Values estimated by a neural network for real and hypothetical materials

Compound, Space group, System, Functional, Result
Li(110)/MgTiO3(0001) (ilmenite type) interface, -, -, ML-r2SCAN+rVV10, equilibrium interface separation d_eq 1.34 Å
NbCo3 intermetallic, "Pm-3m, cubic", -, ML-r2SCAN, ΔE_f with SOC -0.05 eV per atom
ruthenium silicide (Ru3Si), "C222, orthorhombic", -, ML-r2SCAN, cohesive energy (E_coh) 6.16 eV per atom
AlCuPd2 intermetallic, "Pmmn, orthorhombic", -, ML-r2SCAN, imaginary part of the dielectric constant due to interband transitions at 0.5 eV 44.5
calcium niobium nitride (Ca2NbN3), "C2/c, monoclinic", temp. 300 K, ML-r2SCAN, polycrystalline lattice thermal conductivity (100 nm grain size) 3.87 W/m-K
TlW2O2Cl7, P-1, -, ML-r2SCAN+U+rVV10, electron density-of-states effective mass 7.8 m_0
Sc3Pd, Pnma, -, ML-r2SCAN, Im(ε) at 633 nm 17.6
Cs6S2O7, "Cmc2_1, orthorhombic", -, ML-r2SCAN, predicted change in band gap per unit volumetric strain -1.06 eV
scandium mercury germanide (Sc2Hg3Ge2), "C2/m, monoclinic", -, ML-r2SCAN, imaginary part of the dielectric constant due to interband transitions at 1.25 eV 29.4
silver palladium gallium oxide (AgPdGa2O4), "P-6m2, hexagonal", -, ML-r2SCAN+U, net magnetic moment μ 0.000 μB/atom
iron gallium boride (Fe2GaB2), "Cmmm, orthorhombic", -, ML-r2SCAN, density of states at the Fermi energy 0.243 per eV per atom
thallium manganese niobium bromide (Tl2MnNb6Br18), "Pmmm, orthorhombic", temp. 300 K, ML-r2SCAN+U, median lifetime of heat-carrying phonons 3.11 ps